These calculated values have been blurred a little, so none is exact.

According to approximate HSE, the highest transition state energy for dopant hopping for Al migration by the vacancy mechanism in InP (F-43m, zinc-blende, on In's site, paired with a vacancy of In, charge -3) equals about 2.3 eV.
Checked the approximate r²SCAN highest transition state energy for dopant hopping for the niobium–vacancy pair moving on the tantalum sublattice in rock-salt tantalum monocarbide and got about 5.7 eV.
For the titanium–vacancy pair moving on the tungsten sublattice in tungsten, the approximate r²SCAN highest transition state energy for dopant hopping is about 0.94 eV.
With the approximate HSE functional, the highest transition state energy for dopant hopping for the zinc–vacancy pair moving on the scandium sublattice in bixbyite scandium(III) oxide (charge state -4) (remark: The guest and the vacancy have formal charges of one sign, so they may repel, and be kept together only by the definition) works out to about 1.67 eV.
For a system consisting of the boron–vacancy pair moving on the gallium sublattice in gallium antimonide (charge state -3), the approximate r²SCAN highest transition state energy for dopant hopping is about 2.48 eV.
This section concerns the indium–vacancy pair moving on the boron sublattice in zinc-blende boron nitride (charge state -3), whose highest transition state energy for dopant hopping in approximate HSE is 0.15 eV.
Method: approximate r²SCAN; property: highest transition state energy for dopant hopping; structure: the aluminum–vacancy pair moving on the gallium sublattice in gallium antimonide (charge state -3); value: about 1.6 eV.
Turning to the sulfur–vacancy pair moving on the carbon sublattice in diamond-cubic carbon (charge state 0) (remark: The program warned of excitonic_instability at the lowest form or on the highest hop, so an electronic state may not be the lowest), the approximate HSE highest transition state energy for dopant hopping amounts to about 8.15 eV.
With exchange and correlation described by approximate r²SCAN, the highest transition state energy for dopant hopping for the boron–vacancy pair moving on the carbon sublattice in 4H-silicon carbide (charge state +1) is 4.41 eV.
Entry for the tantalum–vacancy pair moving on the copper sublattice in copper: approximate r²SCAN highest transition state energy for dopant hopping = 0.44 eV.
Q: What is the approximate HSE highest transition state energy for dopant hopping for the lithium–vacancy pair moving on the zinc sublattice in zinc-blende ZnS (charge state -3) (remark: The guest and the vacancy have formal charges of one sign, so they may repel, and be kept together only by the definition)? A: about 0.92 eV.
